# Predictions of a model fitted to DFT

Q: What does ML-r2SCAN+rVV10 give for a Cr(110) contact to ML ZrNCl?
A: The unrelaxed work of adhesion is 0.88 J/m2.

Q: What does ML-r2SCAN and HSE06 give for KF2 (space group Pbca)?
A: The static dielectric constant κ is 5.96.

Task: estimate the ML-HSE06 result for a platinum-on-yttrium substitution in cubic Y2(CO3)3 (space group I2_13) (remark: further charges may be stable).
Answer: acceptor ionization energy (0/1-) 2.79 eV

Q: What does ML-r2SCAN+U give for orthorhombic Sr3MgP2O9 (space group Fmmm)?
A: The me* is 0.49 m₀.

Task: estimate the ML-r2SCAN result for a dilute Ag solute in bcc Cr.
Answer: heat of solution ΔH_sol from the pure element 1.91 eV

Task: estimate the ML-r2SCAN with HSE06's shift result for amorphous Ge0.21Sb0.43Te0.17S0.19 (remark: a learned potential made the glass; this method failed a lab check).
Answer: predicted Tauc band gap 0.38 eV

Q: What does ML-r2SCAN with HSE06's shift give for amorphous Ge42Sb15Se37Te6 (remark: a learned potential made the glass; this method failed a lab check)?
A: The predicted Tauc band gap is 0.58 eV.

Task: estimate the ML-r2SCAN result for SrCu (space group P63/mmc).
Answer: enthalpy of formation -0.05 eV/atom

Task: estimate the ML-r2SCAN+rVV10 result for a neutral S vacancy in Rb2BaNpS4 (space group P2/m) (S-rich).
Answer: defect formation enthalpy ΔHf 3.86 eV

Task: estimate the ML-r2SCAN+rVV10 result for amorphous Mn48La41Hf11 oxide (remark: a learned potential made the glass).
Answer: modulus of elasticity 67 GPa

Q: What does ML-r2SCAN+rVV10 give for Ag(001) on Nb2C(01−12) (anti-CdI2 structure) (remark: this method failed a lab check)?
A: The separation work is 2.54 J/m2.

Task: estimate the ML model of a dielectric-dependent hybrid with spin–orbit coupling result for Ba0.5Sr0.5HfO3/YScO3 on PbTiO3(001) (remark: this method failed a lab check).
Answer: CBM of the second layer relative to the first layer 1.27 eV

Task: estimate the ML-HSE06 with spin–orbit coupling result for Zn0.0625Cd0.9375S/GaAs0.25P0.75 on InP(001) (remark: this method failed a lab check).
Answer: VBM of the first layer relative to the second layer -1.30 eV

Q: What does ML-r2SCAN give for amorphous La0.76Hf0.24O1.62 (remark: a learned potential made the glass)?
A: The static k value is 24.9.

Q: What does ML-r2SCAN+rVV10 with HSE06 band edges give for a VN(100) contact to ML ZrS2 (remark: this method failed a lab check)?
A: The electron barrier height is 0.31 eV.

Q: What does ML-r2SCAN+rVV10 give for amorphous Al0.46B0.35Si0.19O1.59 (remark: a learned potential made the glass)?
A: The mass per unit volume is 2.46 g/cm³.